Estimated by a model fitted to DFT

{"compound": "HfZrO4", "space_group": "Pc", "system": "Al_Zr substitutional defect with Cd on the Hf sublattice as its nearest neighbour, an ordered alloy", "method": "ML-predicted HSE06", "binding energy of the pair in charge state +1 [eV]": 1.25}
{"compound": "wurtzite GaN", "space_group": "P63mc", "system": "nearest-neighbour pair of a single Sr atom replacing Ga and a single O interstitial", "method": "estimated HSE06", "equilibrium binding energy at the valence band's top [eV]": 0.93}
{"compound": "diamond cubic Si", "system": "F_i defect as a nearest neighbour of one Ni atom in an interstitial position", "method": "ML-predicted HSE06", "binding energy for all-neutral constituents [eV]": 0.21}
{"compound": "4H-SiC", "space_group": "P63mc", "system": "Sb_Si substitutional defect in the first coordination shell of Sc on the C sublattice", "method": "estimated HSE06", "energy released by the reaction Sb_Si(+1) + Sc_C(+1) → Sb_Si–Sc_C(+2) [eV]": 0.18}
{"compound": "ZB GaAs", "system": "complex of As at a Ga site and an extra, interstitial Li atom", "method": "estimated HSE06", "charge-conserving binding energy for As_Ga(0) + Li_i(+1) + 2 e⁻ → As_Ga–Li_i(-1) [eV]": 0.37}
{"compound": "hafnon, HfSiO4", "system": "Al on Si's site next to Mg on Hf's site", "method": "surrogate HSE06", "binding energy (positive if they attract) (Fermi level at the conduction band's bottom) [eV]": -0.74}
{"compound": "Cu2O", "space_group": "Pn-3m", "system": "Na on Cu's site next to Sb on Cu's site", "method": "surrogate HSE06", "energy gain upon Na_Cu(0) + Sb_Cu(0) → Na_Cu–Sb_Cu(0) [eV]": 0.15}
{"compound": "α-quartz SiO2", "system": "Sr on Si's site next to a vacancy of O", "method": "estimated HSE06", "pair binding energy at total charge -1 [eV]": 3.43}
{"compound": "orthorhombic Si2N2O", "system": "tungsten on the silicon site paired with interstitial lithium", "method": "surrogate HSE06", "binding energy associated with W_Si(-1) + Li_i(-1) → W_Si–Li_i(-2) [eV]": 0.72}
{"compound": "crystalline InGaZnO4, with Ga and Zn ordered in rows", "system": "nearest-neighbour pair of Te occupying one O site and Mg on the Ga sublattice", "method": "ML-estimated HSE06", "binding energy (positive if they attract) (Mg_Ga(-1) + Te_O(0) → Mg_Ga–Te_O(-1)) [eV]": 0.09}
{"compound": "diamond-cubic Ge", "space_group": "Fd-3m", "system": "interstitial Na atom and substitutional Zn on the Ge site side by side", "method": "surrogate HSE06", "binding energy (positive if they attract) (Zn_Ge(-2) + Na_i(+1) → Zn_Ge–Na_i(-1)) [eV]": 0.71}
{"compound": "wurtzite ZnO", "space_group": "P63mc", "system": "Be at a site normally held by Zn with substitutional S on the O site as its nearest neighbour", "method": "estimated HSE06", "binding energy (Fermi level at the valence band's top) [eV]": 0.86}